Rough figures, taken from calculations and perturbed at random.

As for calcium hopping between interstitial positions in cubic zinc sulfide (ZnS) (F4̄3m, zinc-blende, doubly positive), the 3D migration barrier with approximate HSE06 comes out at about 1.4 eV.
The table lists the approximate r²SCAN 3D migration barrier for oxygen hopping between interstitial positions in cubic calcium fluoride (CaF₂) (Fm3̄m, fluorite-type, net charge 0) as about 0.53 eV.
The approximate HSE06 prediction for the 3D migration barrier of lanthanum hopping between interstitial positions in cubic aluminum arsenide (AlAs) (F4̄3m, zinc-blende, triply positive) (remark: In r2SCAN a form with the displaced host atom further from the guest, or the host further rearranged, lies up to 0.2 eV below the lowest compact form) is about 0.49 eV.
For boron hopping between interstitial positions in cubic Pt (Fm3̄m, fcc), we find the approximate r²SCAN 3D migration barrier to be about 0.83 eV.
The short answer is that the approximate r²SCAN 3D migration barrier for calcium hopping between interstitial positions in rhombohedral lithium tantalum oxide (LiTaO₃) (R3c, rhombohedral, doubly positive) (remark: In r2SCAN the search met a form with two or more host atoms on other elements' sites, 3.2 eV under the path's top) is 4.63 eV.
In approximate r²SCAN, the 3D migration barrier associated with the boron–vacancy pair moving on the silicon sublattice in cubic cobalt silicide (CoSi₂) (Fm3̄m, fluorite-type) is 1.4 eV.
Method: approximate HSE06; property: 3D migration barrier; structure: O migration by the vacancy mechanism in YF3 (Pnma, orthorhombic, on F's site, paired with a vacancy of F, charge 0); value: about 0.62 eV.
The 3D migration barrier that approximate r²SCAN assigns to the titanium–vacancy pair moving on the magnesium sublattice in cubic magnesium oxide (MgO) (Fm3̄m, rock-salt, net charge 0) is 3.31 eV.
Turning to bromine hopping between interstitial positions in monoclinic ordered Hf₀.₅Zr₀.₅O₂ (Pc, ordered ferroelectric, singly positive), the approximate HSE06 barrier to migration in the [0 0 1] direction amounts to 1.22 eV.
When calcium hopping between interstitial positions in hexagonal zinc oxide (ZnO) (P6₃mc, wurtzite, doubly positive) (remark: In r2SCAN a form with the displaced host atom further from the guest, or the host further rearranged, lies up to 0.3 eV below the lowest compact form) is treated with approximate HSE06, the migration barrier in the (0 0 1) plane is 0.41 eV.
Approximate HSE06 predicts the barrier to migration in the [1 1̄ 1̄] direction for S migration by the vacancy mechanism in Y3Al5O12 (Ia-3d, garnet, on O's site, paired with a vacancy of O, charge 0) (remark: At the highest saddle the closed shell isn't the lowest electronic state) to be 3.17 eV.
Approximate HSE06 | bromine hopping between interstitial positions in hexagonal molybdenum sulfide (MoS₂) (P6₃/mmc, bulk 2H, singly positive) (remark: The test that the top is a first-order saddle didn't settle) | migration barrier in the (0 0 1) plane | 0.1 eV
In the approximate r²SCAN description of hafnium hopping between interstitial positions in cubic C (Fd3̄m, diamond-cubic, net charge 0), the 3D migration barrier is about 3.14 eV.
Modelling the iron–vacancy pair moving on the yttrium sublattice in rhombohedral YOF (R3̄m, rhombohedral, triply negative, unpaired electrons: 5) with approximate r²SCAN, one finds that the migration barrier in the (0 0 1) plane is about 3.2 eV.
